Estimated by a model fitted to DFT

We ran ML-r²SCAN+rVV10 on a cubic PrCd(111)/hexagonal tantalum disilicide (10-11) junction and found that its work of separation is 2.78 J/m2.

When an orthorhombic YGe$_{3}$(001)/rhombohedral RbTmS$_{2}$(0001) junction is calculated with ML-r²SCAN+rVV10 (remark: this method failed a lab check: work of separation), the work of separation is 0.29 J/m2.

When a cubic LuPd(110)/tetragonal titanium aluminide (101) junction is calculated with ML-r²SCAN+rVV10, the work of separation is 2.68 J/m2.

We ran ML-r²SCAN+rVV10 on a rhombohedral bismuth(01-12)/hexagonal sodium peroxide (10-10) junction (remark: this method failed a lab check: work of separation) and found that its work of separation is 0.58 J/m2.

We ran ML-r²SCAN+rVV10 on a cubic praseodymium dihydride (111)/tetragonal copper gallium diselenide (110) junction (remark: this method failed a lab check: work of separation) and found that its work of separation is 1.22 J/m2.

We ran ML-r²SCAN+rVV10 on a cubic Nb$_{3}$Au(100)/cubic cesium hexachloroplatinate (111) junction (remark: this method failed a lab check: work of separation) and found that its work of separation is 1.64 J/m2.

We ran ML-r²SCAN+rVV10 on a cubic cobalt(111)/cubic cobalt disilicide (111) junction and found that its work of separation is 4.1 J/m2.

We ran ML-r²SCAN+rVV10 on a hexagonal molybdenum phosphide (10-10)/tetragonal V$_{3}$S(100) junction and found that its work of separation is 3.6 J/m2.

When an orthorhombic lead(II) oxide (100)/orthorhombic Ca$_{2}$Ga$_{2}$O$_{5}$(010) junction is calculated with ML-r²SCAN+rVV10, the work of separation is 0.49 J/m2.

We ran ML-r²SCAN+rVV10 on a monoclinic Ni$_{3}$Sn$_{4}$(001)/cubic PmPo(100) junction and found that its work of separation is 1.39 J/m2.

We ran ML-r²SCAN+rVV10 on a hexagonal ruthenium(0001)/trigonal hafnium ditelluride (0001) junction and found that its work of separation is 1.32 J/m2.

We ran ML-r²SCAN+rVV10 on a monoclinic ditellurium pentoxide (001)/cubic gallium phosphide (110) junction and found that its work of separation is 1.09 J/m2.

We ran ML-r²SCAN+rVV10 on a hexagonal Zr$_{2}$InN(0001)/cubic copper(111) junction and found that its work of separation is 4 J/m2.

When a hexagonal lanthanum(0001)/tetragonal Na$_{2}$HgO$_{2}$(001) junction is calculated with ML-r²SCAN+rVV10 (remark: this method failed a lab check: work of separation), the work of separation is 3.82 J/m2.

We ran ML-r²SCAN+rVV10 on a tetragonal Gd$_{2}$BiO$_{2}$(101)/cubic cobalt aluminide (110) junction and found that its work of separation is 1.52 J/m2.

When an orthorhombic SRO(010)/cubic barium stannate (110) junction is calculated with ML-r²SCAN+rVV10 (remark: this method failed a lab check: work of separation), the work of separation is 1.62 J/m2.